crystal	symmetry	case	functional	remark	result
monoclinic (NO)(AsF6) (nitrosonium hexafluoroarsenate)	Cm	(11-1) surface	ML-r²SCAN+rVV10	-	γ_surf 0.20 J/m2
monoclinic Sr4Ni2In3	C2/m	-	ML-r²SCAN	-	ω_p 2.73 eV
Mg3NF3 (100) (Pm-3m)/Ho2O3 (100) (Ia-3) heterointerface	-	-	ML-r²SCAN+rVV10 with HSE06 band edges	4f levels left out	barrier height for holes going from Mg3NF3 to Ho2O3 0.70 eV
monoclinic Na4ZnWO6	C2	temperature: 300	ML-r²SCAN	-	isotropic average of the lattice thermal conductivity tensor at 300 K without isotopic disorder (phonon Boltzmann equation, r2SCAN meta-GGA) 2.65 W m⁻¹ K⁻¹